Machine-learning estimates for real and hypothetical materials

[ML-r²SCAN+rVV10] monoclinic PtPbSe4 in P2/m, at T = 300 K: median free path (heat carriers) = 54 nm